Surrogate-model predictions

{"compound": "beta-Ga2O3", "space_group": "C2/m", "system": "Ni on Ga's site next to Y on Ga's site", "method": "surrogate HSE06", "remark": "shallow levels aren't counted", "(0/-1) thermodynamic transition level above the valence band edge [eV]": 1.55}
{"compound": "monoclinic ZrO2", "space_group": "P21/c", "system": "As on O's site next to Sr on Zr's site", "method": "ML-estimated HSE06", "remark": "shallow levels aren't counted", "(-1/-3) thermodynamic transition level above the valence band edge [eV]": 3.08}
{"compound": "zincblende SiC", "system": "complex formed by beryllium at the carbon position and bismuth at the carbon position", "method": "estimated HSE06", "remark": "shallow levels aren't counted", "(+2/+1) thermodynamic transition level above the valence band edge [eV]": 0.2}
{"compound": "C", "space_group": "Fd-3m, no. 227", "system": "complex formed by a substitutional boron impurity and a substitutional cobalt impurity", "method": "ML-predicted HSE06", "remark": "shallow levels aren't counted", "(+2/+1) thermodynamic transition level above the valence band edge [eV]": 0.08}